Rough figures, taken from calculations and perturbed at random

## tetragonal HfSiO4 in I4_1/amd, tetragonal, nitrogen–vacancy defect pair (NO–VO)
approximate HSE results
(+2/+1) double donor level above the valence band: 1.65 eV

## GaAs, carbon–gallium defect pair (CAs–GaAs)
approximate HSE results
(−1/−2) double acceptor level above the valence band: 0.71 eV

## anatase TiO2 in I4_1/amd, tetragonal, yttrium substituting for titanium (YTi)
approximate HSE results
remark: the host may rearrange around Y_Ti(+1)
(+1/0) donor level above the valence band: 1.09 eV

## monoclinic ZrO2, gallium–gallium defect pair (GaZr–GaZr)
approximate HSE results
(0/−2) transition level above the valence band: 1.63 eV

## baddeleyite-type HfO2, carbon–tantalum defect pair (CO–TaHf)
approximate HSE results
(−1/−2) double acceptor level above the valence band: 5.19 eV

## AlN, calcium substituting for aluminum (CaAl)
approximate HSE results
(+1/0) donor level above the valence band: 0.1 eV

## sapphire (Al2O3), carbon–copper defect pair (C_{O}–Cu_{i})
approximate HSE results
remark: the host may rearrange around C_O–Cu_i(+3); a level of C_O–Cu_i may be missing
(+3/+1) transition level above the valence band: 2.11 eV

## 4H-SiC, complex formed by magnesium substituting for silicon and vanadium substituting for silicon
approximate HSE results
(0/−1) acceptor level above the valence band: 0.9 eV

## molybdenite (MoS2) in P6_3/mmc, hexagonal, fluorine–vacancy defect pair (FS–VS)
approximate HSE results
remark: at or just beyond a band edge in HSE06
(−1/−2) double acceptor level above the valence band: 1.48 eV

## beta-Ga2O3 in C2/m, In on Ga's site next to N on O's site
approximate HSE results
(+1/0) donor level above the valence band: 1.51 eV

## cubic CaF2 in Fm-3m, cubic, yttrium–hydrogen defect pair (Y_{Ca}–H_{i})
approximate HSE results
remark: Y_Ca–H_i(+2) is lower with its parts further apart
(+2/0) transition level above the valence band: 5.11 eV

## α-quartz SiO2 in P3221, N on O's site next to a vacancy of O
approximate HSE results
remark: N_O–v_O(+1) has rearranged away from the named sites; N_O–v_O(0) has rearranged away from the named sites
(+1/0) donor level above the valence band: 3.52 eV

## h-BN, boron-on-nitrogen antisite defect (BN)
approximate HSE results
(0/−1) acceptor level above the valence band: 2.92 eV

## monoclinic ordered Hf0.5Zr0.5O2 in Pc, monoclinic, tungsten substituting for hafnium (WHf), ordered alloy
approximate HSE results
(0/−1) acceptor level above the valence band: 4.83 eV

## wurtzite BeO in P63mc, F on O's site next to a vacancy of O
approximate HSE results
(+3/+1) transition level above the valence band: 3.37 eV

## cubic C in Fd-3m, cubic, nitrogen–silicon defect pair (NC–SiC)
approximate HSE results
(0/−1) acceptor level above the valence band: 3.94 eV